Surrogate-model predictions for possibly hypothetical materials.

According to ML-r2SCAN, the (113) face of IrMg4Y9 in P4_2/nnm, tetragonal has a work function of 3.29 eV. According to ML-r2SCAN+rVV10, SnSe(010) [Cmcm] deposited on hexagonal AuSn(10-10) (remark: this method failed a lab check) has an ideal work of separation of 0.63 J/m².